Machine-learning estimates, not calculations

zinc-blende GaAs (F-43m), nearest-neighbor pair of phosphorus replacing a gallium atom and nitrogen in place of one arsenic atom by ML-HSE06 → binding energy of the +2 complex -0.3 eV
monoclinic ZrO2, Cu replacing a Zr atom next to a Hf atom occupying a Zr site by ML-estimated HSE06 → binding energy (positive if they attract) (between neutral defects) 0.04 eV
monoclinic HfO2, complex of a vacancy on the O site and interstitial Cu by surrogate HSE06 → binding energy (positive if they attract) (v_O(+2) + Cu_i(+2) → v_O–Cu_i(+4)) -0.62 eV
β-Ga2O3, Ge-for-Ga substitution paired with interstitial vanadium by estimated HSE (remark: shallow levels aren't counted) → transition level above valence band (+2/+1) 3.55 eV
quartz-type GeO2, Hf occupying one Ge site with As occupying one O site as its nearest neighbour by surrogate HSE06 → energy released by the reaction As_O(+2) + Hf_Ge(0) → As_O–Hf_Ge(+2) 0.85 eV
rutile SnO2, B on Sn's site next to Cl on O's site by ML-predicted HSE06 (remark: shallow levels aren't counted) → +1/0 thermodynamic level (from VBM) 0.77 eV
wurtzite ZnO (P63mc), Al_Zn-N_i pair by estimated HSE06 → binding energy for E_F pinned at the conduction band's bottom 1.05 eV
germanium, Co_Ge substitutional defect immediately neighbouring an interstitial N atom by ML-predicted HSE06 → binding energy (positive if they attract) (Fermi level at the conduction band's bottom) 0.7 eV
2H-WSe2, Ga on W's site next to Na on W's site by surrogate HSE06 → binding energy (positive if they attract) (Fermi level at the conduction band's bottom) -1.35 eV
ZnSe (F-43m), Nb_Zn with a neighbouring V_Zn carrying total charge +1, zinc-blende by ML-estimated r2SCAN → energy barrier for diffusion (excluding formation) 1.72 eV
zinc-blende CdTe, 1NN complex of O at a site normally held by Te with the H_i defect by ML-estimated HSE06 → binding energy at E_F = mid-gap 0.86 eV
diamond, Ge_C-V_C pair by estimated HSE06 → fixed-charge binding energy for Ge_C(0) + v_C(+1) → Ge_C–v_C(+1) 5.86 eV